formula, symmetry, system, functional, result
orthorhombic Sc-Ni-Zn compound ScNi6Zn6, "Immm, orthorhombic", -, ML-r2SCAN, reflectance at the dip 48 %
orthorhombic Ca10Co25B12C8, "Fmmm, orthorhombic", -, ML-r2SCAN, bulk modulus (K) 174 GPa
triclinic ordered Mg2.5Cd0.0625Zn0.4375N2, "P-1, triclinic", V_N^0 defect, ML-r2SCAN, change in net magnetic moment per vacancy 0.19 μB
tetragonal Y-Al-Fe-Cu compound YAl14Fe5Cu, "P4/mmm, tetragonal", -, ML-r2SCAN, reflection dip wavelength λ_dip 530 nm